ML estimates for known or invented materials (not simulated directly)

- SiC (carborundum) (P63mc), Yb-on-Si substitution (YbSi): an ML model of the study of a defect (r²SCAN, against HSE06's band edges) (remark: further charges may be stable) formation energy of the defect with the Fermi level at mid-gap, under growth conditions that favour it 4.74 eV